a-Si<sub>0.87</sub>Ti<sub>0.13</sub>O<sub>1.24</sub>N<sub>0.51</sub> by ML-hybrid DFT (HSE06) (remark: a learned potential made the glass) → predicted gap with tail states 3.2 eV
Al<sub>2</sub>CoHf in Cmcm, orthorhombic, (001) facet by ML-DFT (r2SCAN) → surface energy 2.2 J/m2
film of InAs(110) on YOF(0001) by ML-r2SCAN+rVV10 (remark: this method failed a lab check) → work of separation 0.3 J/m²
a-Sc<sub>30</sub>Sb<sub>34</sub>Te<sub>36</sub> (at.%) by ML-r2SCAN+rVV10 (remark: a learned potential made the glass) → formation energy -0.6 eV/atom
Sr2Be2Zn4GeSe9 in P-1 by ML-r2SCAN+rVV10 → predicted band gap 1.9 eV
monolayer MoTe2 on Ti(0001) by ML-r2SCAN+rVV10 with HSE06 band edges (remark: this method failed a lab check) → electron barrier 0.6 eV
a-SiO<sub>2</sub>–La<sub>2</sub>O<sub>3</sub>–Y<sub>2</sub>O<sub>3</sub> (80.2 mol% SiO<sub>2</sub>, 16.2 mol% La<sub>2</sub>O<sub>3</sub>, 3.6 mol% Y<sub>2</sub>O<sub>3</sub>) by ML-DFT (r2SCAN) (remark: a learned potential made the glass) → formation energy -3.2 eV/atom
strontium molybdate(VI) in I4<sub>1</sub>/a, tetragonal by ML-DFT (r2SCAN) → electron effective mass 3 m_e
IrScF<sub>7</sub> in P2<sub>1</sub>, monoclinic by ML-DFT (r2SCAN) → predicted band gap 0.5 eV
LaTe(100) contact to As<sub>2</sub>Te<sub>3</sub>(001) by ML-r2SCAN+rVV10 with HSE06 band edges (remark: this method failed a lab check) → electron barrier 0.0 eV
amorphous Mg50Si46Ta4 oxynitride with 8% N by an ML model of a learned potential → density 3.0 g/cm³
interface between largely disordered TcCr and amorphous HfO<sub>2</sub>, interfacial oxygen 7 nm⁻² by ML-DFT (r2SCAN) (remark: a learned potential made the glass) → unrelaxed work of separation 2.7 J/m²
Zn<sub>2</sub>MgLaGe<sub>2</sub> in P-3m1, trigonal by ML-DFT (r2SCAN) → shear modulus 35 GPa
LaAsThTe<sub>2</sub> in R3m, rhombohedral, neutral vacancy on the tellurium sublattice (V<sub>Te</sub>), under tellurium-rich conditions by ML-r2SCAN+D4 → formation energy 3.5 eV
K<sub>3</sub>AsO<sub>3</sub>S in R3c, rhombohedral, (11-20) facet, from the bulk band edges by ML-hybrid DFT (HSE06) → ionization potential 4.8 eV
ScSbSe in P4/nmm, tetragonal by ML-r2SCAN+rVV10 → shear modulus 41 GPa